ML-r²SCAN predicts that Be1 Cs1 S3 V1 [C2/m, monoclinic] has an ε_∞ of 5.2.
ML-r²SCAN predicts that Ac14 Na7 O44 Ru7 Zr1 [P-1, triclinic] has a shear modulus of 53 GPa.